## MgCuP$_{2}$O$_{7}$ in P1, No. 1, 300 K
ML-r2SCAN+U results
tunnelling percent of conductivity: 6.7

## Bi2Pt2O7 in Fd-3m, at 300 K
ML-DFT (r2SCAN) results
tunnelling percent of conductivity: 7.0

## PbFeO(AlO$_{3}$) in Pnma, No. 62, 300 K
ML-r2SCAN+U results
tunnelling percent of conductivity: 8.5

## KFeF3 in Pm-3m, at 300 K
ML-r2SCAN+U results
tunnelling percent of conductivity: 19.7